Surrogate-model predictions

{"formula": "Cmcm CaPtO3(010) on P-3m1 SrMg2N2(0001)", "xc": "ML-r2SCAN+rVV10", "W_sep [J m⁻²]": 1.5}
{"formula": "V(110)/orthorhombic perovskite-structured CaTiO₃(100) stack", "xc": "ML-r2SCAN+rVV10", "remark": "this method failed a lab check: a work of adhesion's change between two substrates", "W_sep [J m⁻²]": 2.47}
{"formula": "K₂Te(111) [Fm3̄m] on Ge(110) [Fd3̄m]", "xc": "ML-r2SCAN+rVV10", "W_sep [J m⁻²]": 0.34}
{"formula": "Ga₂O₃(0001) [R3̄c] on Rb₂P₃(001) [Fmmm]", "xc": "ML-r2SCAN+rVV10", "W_sep [J m⁻²]": 0.74}
{"formula": "P4/mmm Ba2Nb5O9(001) on C2/m Al2O3(100)", "xc": "ML-r2SCAN+rVV10", "remark": "this method failed a lab check: work of separation", "W_sep [J m⁻²]": 1.49}
{"formula": "ZrN(100) [Fm3̄m] on Li(100) [Im3̄m]", "xc": "ML-r2SCAN+rVV10", "W_sep [J m⁻²]": 1.53}
{"formula": "K(110)/Al₂O₃(112̄0) (corundum type) stack", "xc": "ML-r2SCAN+rVV10", "remark": "this method failed a lab check: a work of adhesion's change between two substrates", "W_sep [J m⁻²]": 0.72}
{"formula": "Pm-3m BaMoO3(100) on P4/mmm MnIr(101)", "xc": "ML-r2SCAN+rVV10", "W_sep [J m⁻²]": 2.68}
{"formula": "Co₂FeAl(111) [Fm3̄m] on In(110) [I4/mmm]", "xc": "ML-r2SCAN+rVV10", "W_sep [J m⁻²]": 2.6}
{"formula": "I4/mmm Ba2SnO4(001) on P63/mmc WSe2(0001)", "xc": "ML-r2SCAN+rVV10", "W_sep [J m⁻²]": 0.42}
{"formula": "FeCo(110) [Pm3̄m] on SiC₂N₄(110) [Pn3̄m]", "xc": "ML-r2SCAN+rVV10", "remark": "this method failed a lab check: work of separation", "W_sep [J m⁻²]": 0.78}
{"formula": "Ba₂ZrO₄(001) [I4/mmm] on K₃As(0001) [P6₃/mmc]", "xc": "ML-r2SCAN+rVV10", "W_sep [J m⁻²]": 0.4}
{"formula": "Ag₂BaSnSe₄(010) [I222] on Ba₂PCl(0001) [R3̄m]", "xc": "ML-r2SCAN+rVV10", "W_sep [J m⁻²]": 0.61}
{"formula": "TiN(100) [Fm3̄m] on CuBSe₂(110) [I4̄2d]", "xc": "ML-r2SCAN+rVV10", "remark": "this method failed a lab check: work of separation", "W_sep [J m⁻²]": 0.64}
{"formula": "CoAl(110) on MgTiO3(0001) (ilmenite structure)", "xc": "ML-r2SCAN+rVV10", "remark": "this method failed a lab check: a work of adhesion's change between two substrates", "W_sep [J m⁻²]": 0.76}
{"formula": "I4/mcm Mo5Si3(100) on Fm-3m BaTe(100)", "xc": "ML-r2SCAN+rVV10", "remark": "this method failed a lab check: work of separation", "W_sep [J m⁻²]": 1.49}
{"formula": "K(110) [Im3̄m] on PdCu₃(100) [Pm3̄m]", "xc": "ML-r2SCAN+rVV10", "W_sep [J m⁻²]": 1.22}
{"formula": "Ga₂O₃(0001) [R3̄c] on MgBr₂(0001) [P3̄m1]", "xc": "ML-r2SCAN+rVV10", "W_sep [J m⁻²]": 0.28}
{"formula": "Ir₂P(111) [Fm3̄m] on Nb₃S₄(101̄0) [P6₃/m]", "xc": "ML-r2SCAN+rVV10", "W_sep [J m⁻²]": 2.05}
{"formula": "P63/mmc NbSe2(0001) on R-3m RbErS2(0001)", "xc": "ML-r2SCAN+rVV10", "remark": "this method failed a lab check: work of separation", "W_sep [J m⁻²]": 0.36}
{"formula": "Zr₅Te₆(101̄1) [P3̄m1] on FeSe₂(101) [Pnnm]", "xc": "ML-r2SCAN+rVV10", "remark": "this method failed a lab check: work of separation", "W_sep [J m⁻²]": 0.77}
{"formula": "Fe₃Al₂Si₄(010) [Cmcm] on NiMnSb(110) [F4̄3m]", "xc": "ML-r2SCAN+rVV10", "W_sep [J m⁻²]": 2.59}
{"formula": "Mo(110) [Im3̄m] on CaTe(100) [Fm3̄m]", "xc": "ML-r2SCAN+rVV10", "remark": "this method failed a lab check: work of separation", "W_sep [J m⁻²]": 1.43}
{"formula": "Pm-3n Nb3Ge(111) on R-3m RbSmS2(0001)", "xc": "ML-r2SCAN+rVV10", "remark": "this method failed a lab check: work of separation", "W_sep [J m⁻²]": 0.4}